ML estimates for real and hypothetical materials (not simulated directly)

triclinic TiNb$_2$MoO$_{10}$ (P$\bar{1}$), temperature: 300 K by ML-DFT (r2SCAN) => lattice thermal conductivity 3.11 W/(m K)
tetragonal BaGa$_4$P$_4$Se (I4cm), temperature: 300 K by ML-DFT (r2SCAN) => lattice thermal conductivity 3.22 W/(m K)
triclinic mercury(II) molybdate (HgMoO$_4$) (P$\bar{1}$), temperature: 300 K by ML-DFT (r2SCAN) => lattice thermal conductivity 1.49 W/(m K)
tetragonal EuZnAsF (P4/nmm), temperature: 300 K by ML-DFT (r2SCAN) => lattice thermal conductivity 4.1 W/(m K)
Ga4Ge3SiSe4 (P-3m1), at 300 K by ML-DFT (r2SCAN) => lattice thermal conductivity 14.1 W/(m K)
Rb4Li5(BO3)3 (P321), at 300 K by ML-DFT (r2SCAN) => lattice thermal conductivity 1.01 W/(m K)
monoclinic Cu$_2$HgGeS$_3$Se (Cm), temperature: 300 K by ML-r²SCAN+rVV10 => lattice thermal conductivity 1.56 W/(m K)
GaClF2 (P4/ncc), at 300 K by ML-DFT (r2SCAN) => lattice thermal conductivity 4.6 W/(m K)
triclinic La$_2$Se$_3$S (P1), temperature: 300 K by ML-r²SCAN+rVV10 => lattice thermal conductivity 1.98 W/(m K)
triclinic K$_2$SnSe$_3$ (P$\bar{1}$), temperature: 300 K by ML-r²SCAN+rVV10 => lattice thermal conductivity 0.58 W/(m K)
monoclinic Mn$_3$FeTe$_4$Pb$_4$O$_{24}$ (Pm), temperature: 300 K by ML-r²SCAN+U => lattice thermal conductivity 2.06 W/(m K)
KNaSi2O5 (P-1), at 300 K by ML-DFT (r2SCAN) => lattice thermal conductivity 2.00 W/(m K)
orthorhombic manganese oxyhydroxide (MnO(OH)) (Pmn2$_1$), temperature: 300 K by ML-r²SCAN+U => lattice thermal conductivity 23.0 W/(m K)
monoclinic BeIn$_2$SiO$_6$ (C2), temperature: 300 K by ML-DFT (r2SCAN) => lattice thermal conductivity 7.9 W/(m K)
monoclinic Cu$_2$HgSiPo$_3$S (Cm), temperature: 300 K by ML-r²SCAN+rVV10 => lattice thermal conductivity 0.89 W/(m K)
rhombohedral FeCrF$_6$ (R$\bar{3}$), temperature: 300 K by ML-r²SCAN+U => lattice thermal conductivity 10.3 W/(m K)